Estimates, from a fitted model

# ML-estimated band gap E_g [electron volts]; ML-estimated volume per atom [Å³/atom]
lutetium(III) telluride, 1.2 32.6
Cr0.15Fe0.85AsS, 0.08 15.08
Fe4.5Hg4.5Cu9S16, 0.8 19.42
SrMnSn2O6, 2.4 12.74
Cs4Pb0.4Fe0.6Br6, 3.0 40.6
LaSi4As2, 0.42 21.0
CsPPbSe4, 1.9 31.8
KCl0.9Br0.1, 8.0 31.7
trifluorophosphine, 7.7 17.53
MnAsIrO5, 2.5 12.49
Li0.7Na0.3CuPO4, 3.1 10.70
LiBiSO, 1.4 17.33
CuInTe1.64S0.36, 1.0 27.8
Eu4Mg(SiO3)2 (C2), 1.4 15.51
CaMn4Zn3O12, 1.5 9.74
LiGdSnS4, 2.3 22.4
Cs2La2Sb2S9, 2.4 29.2
KBaF3 (Pm-3m), 10.0 20.5
As0.2P0.8, 0.28 20.0
Be2Se0.25Si0.75O4, 6.7 9.58
La2Hg0.25Pb0.75IrO6, 0.56 14.34
TaN0.95Br0.05O, 2.4 12.08
NaYSF2, 4.7 17.12
La3Te(ClO2)3, 4.0 17.40